Dy2O2(CN2) (space group #164) was studied in ML-DFT-r2SCAN, where its Frohlich coupling strength for holes equals 5.4.
Hf2Pd2InSb (space group #122) was studied in ML-DFT-r2SCAN, where its Frohlich coupling strength for holes equals 0.205.
BaNb2O(P4O13)(P2O7) (space group #12) was studied in ML-DFT-r2SCAN, where its Frohlich coupling strength for holes equals 10.2.
Within ML-r2SCAN+rVV10 and r2SCAN, ordered Ba1.5Sr0.5MgS3 (space group #12) is found to have a Frohlich coupling strength for holes of 2.48.
ScAsSe2S2 (space group #2) was studied in ML-r2SCAN+rVV10 and r2SCAN, where its Frohlich coupling strength for holes equals 1.11.
Within ML-r2SCAN+rVV10 and r2SCAN, Tb2BiP3S12 (space group #142) is found to have a Frohlich coupling strength for holes of 2.84.
Within ML-r2SCAN+rVV10 and r2SCAN, Bi2CaTe2Se2 (space group #11) is found to have a Frohlich coupling strength for holes of 1.20.
LaB3Sc4O12 (space group #204) was studied in ML-DFT-r2SCAN, where its Frohlich coupling strength for holes equals 4.6.